Estimates, from a fitted model

Panel (b): NbP2Cu2 (space group P-3m1), room-temperature ML-estimated Debye characteristic temperature 324 kelvin.
Panel (b): Ti2Mn3Ga4Rh, room-temperature ML-estimated Debye characteristic temperature 351 kelvin.
Panel (b): Ti6Fe6N, room-temperature ML-estimated Debye characteristic temperature 479 kelvin.
Panel (b): Mn0.25Ti0.75, room-temperature ML-estimated Debye characteristic temperature 290 kelvin.
Panel (b): Pb0.3Ar0.7 (space group Fm-3m), room-temperature ML-estimated Debye characteristic temperature 74.6 kelvin.
Panel (b): AgGe2P3, room-temperature ML-estimated Debye characteristic temperature 346 kelvin.
Panel (b): Ni4Sb9.99Sn2.01, room-temperature ML-estimated Debye characteristic temperature 264 kelvin.
Panel (b): CsKS, room-temperature ML-estimated Debye characteristic temperature 127 kelvin.
Panel (b): VAg3Se4, room-temperature ML-estimated Debye characteristic temperature 129 kelvin.
Panel (b): KSm6HS10, room-temperature ML-estimated Debye characteristic temperature 241 kelvin.
Panel (b): Ag0.9Cu0.1, room-temperature ML-estimated Debye characteristic temperature 261 kelvin.
Panel (b): Ba0.89Rh4Si11.52P0.48, room-temperature ML-estimated Debye characteristic temperature 451 kelvin.